Estimated by a model fitted to DFT

- CuScO₂(101̄0) [P6₃/mmc]/SrZnO₂(001) [Pnma] junction: estimated r²SCAN+rVV10 interfacial work of separation 2 J m⁻²